Neural-network predictions for real and hypothetical materials (not simulated directly).

Q: What does ML-r²SCAN+rVV10 give for ordered GaAs0.25P0.75 (space group Amm2)?
A: The energy separation between the two highest valence bands is 0.00 eV.

Q: What does ML-r²SCAN+rVV10 give for FrTl3Br4 (space group Cmmm)?
A: The energy separation between the two highest valence bands is 0.44 eV.

Task: estimate the ML-r²SCAN+rVV10 result for Au2 Mg1 S3 Se1 Sn1 (space group P1).
Answer: energy separation between the two highest valence bands 0.55 eV

Q: What does ML-DFT (r2SCAN) give for KSc(SeO4)2 (space group P-3m1)?
A: The energy separation between the two highest valence bands is 0.01 eV.

Task: estimate the ML-r²SCAN+rVV10 result for Br6 Fr1 In1 K2 Rb1 (space group Pna21).
Answer: energy separation between the two highest valence bands 0.13 eV

Task: estimate the ML-DFT (r2SCAN) result for B3 Ba1 H3 O7 (space group P21/c).
Answer: energy separation between the two highest valence bands 0.00 eV

Task: estimate the ML-DFT (r2SCAN) result for Mg2[La2O4(OH)](OH) (space group P21/c).
Answer: energy separation between the two highest valence bands 0.01 eV

Q: What does ML-r²SCAN+rVV10 give for Ce26H5C17N13O15 (space group Cc)?
A: The energy separation between the two highest valence bands is 0.00 eV.

Q: What does ML-r²SCAN+rVV10 give for Al1 Bi2 Li1 Rb2 (space group Ibam)?
A: The energy separation between the two highest valence bands is 0.07 eV.

Q: What does ML-DFT (r2SCAN) give for Ge1 K1 Nb1 O5 (space group C2/c)?
A: The energy separation between the two highest valence bands is 0.02 eV.

Task: estimate the ML-r²SCAN+rVV10 result for Br2 Hg3 Se2 (space group P42mc).
Answer: energy separation between the two highest valence bands 0.00 eV

Task: estimate the ML-r²SCAN+rVV10 result for C18H18Cl4O4 (space group P-1).
Answer: energy separation between the two highest valence bands 0.24 eV

Q: What does ML-DFT (r2SCAN) give for K1 La1 O2 (space group R-3m)?
A: The energy separation between the two highest valence bands is 0.00 eV.

Q: What does ML-DFT (r2SCAN) give for H11 K3 N5 Th2 Zn3 (space group P63/mmc)?
A: The energy separation between the two highest valence bands is 0.02 eV.

Q: What does ML-DFT (r2SCAN) give for Cr2 K3 Li1 O8 (space group P-3m1)?
A: The energy separation between the two highest valence bands is 0.00 eV.

Q: What does ML-r²SCAN+rVV10 give for Li1 Rb3 Te6 Th2 (space group I-42d)?
A: The energy separation between the two highest valence bands is 0.00 eV.

Task: estimate the ML-DFT (r2SCAN) result for Au3 K6 O2 S4 Se3 (space group C2/m).
Answer: energy separation between the two highest valence bands 0.10 eV

Task: estimate the ML-DFT (r2SCAN) result for S7 Si2 Tl1 V1 (space group P-1).
Answer: energy separation between the two highest valence bands 0.04 eV

Task: estimate the ML-r²SCAN+rVV10 result for Pu1 Rb1 S1 Se1 (space group R3m).
Answer: energy separation between the two highest valence bands 0.35 eV

Q: What does ML-DFT (r2SCAN) give for Na4 O5 S1 (space group P-1)?
A: The energy separation between the two highest valence bands is 0.01 eV.

Q: What does ML-r²SCAN+rVV10 give for C15H17BrN2O4 (space group P21)?
A: The energy separation between the two highest valence bands is 0.00 eV.

Task: estimate the ML-r²SCAN+rVV10 result for Al2 Ba5 S8 (space group Cmce).
Answer: energy separation between the two highest valence bands 0.00 eV

Task: estimate the ML-r²SCAN+rVV10 result for As1 P1 Sr2 Te4 (space group P2/m).
Answer: energy separation between the two highest valence bands 0.24 eV

Task: estimate the ML-r²SCAN+rVV10 result for Al2 Se6 Ti1 (space group C2).
Answer: energy separation between the two highest valence bands 0.14 eV